## triclinic Zr7BiZnO16 [No. 1]
ML-r2SCAN results
shear elastic modulus: 69 GPa

## D8m V5Si3(100) covered by hexagonal WC(10-10)
ML-r2SCAN+rVV10 results
remark: this method failed a lab check
ideal work of separation: 4.97 J m-2

## In9Bi2SbTe12S6 [P-1]
ML-HSE06 results
estimated band gap: 1.54 eV

## Y-Fe-B glass (33 at.% Fe and 27 at.% B, balance Y)
ML-r2SCAN results
remark: a learned potential made the glass; the modulus is about 15% above a fully relaxed glass's
Young modulus: 68 GPa

## triclinic MgV3S6O24 [No. 1], vanadium-on-S antisite, defect formation energy minimized over growth conditions
ML-r2SCAN with HSE06 band edges results
remark: further charges may be stable
defect formation energy at mid-gap: 1.26 eV

## largely disordered Zr3Au deposited on amorphous Al2O3
ML-r2SCAN results
remark: a learned potential made the glass
unrelaxed work of separation: 3.62 J m-2

## amorphous SiO2/HfO2 with an oxide layer of 50% Cs and 50% Na
ML-r2SCAN results
remark: a learned potential made the glass; this method failed a lab check; the HfO2 is largely crystalline
V_th shift: -2.055 V

## crystalline Re3Ru on amorphous ZrO2 with 7 O/nm² between them
ML-r2SCAN results
remark: a learned potential made the glass; this method failed a lab check
Φ_m,eff: 4.99 eV

## rhombohedral AlGe2SbTe6 [No. 146], temperature: 300
ML-r2SCAN+rVV10 results
isotopically pure average lattice thermal conductivity at 300 K (r2SCAN, BTE): 2.24 W/mK

## monoclinic C12H20F2SnN2O2 [No. 15]
ML-r2SCAN+rVV10 results
CBM effective mass: 5.1 m0

## cubic Ti2LaCsO6(210) surface [No. 221], from the bulk band edges
ML-r2SCAN+rVV10 results
E_vac − E_VBM: 5.48 eV

## interface of SrxPb1−xHfO3 (x = 0.5) with BaSnxGe1−xO3 (x = 0.5), strained to LaInO3 (001)
an ML model of a dielectric-dependent hybrid + spin-orbit coupling results
remark: this method failed a lab check
valence band offset (Sr0.5Pb0.5HfO3 relative to BaSn0.5Ge0.5O3): 0.83 eV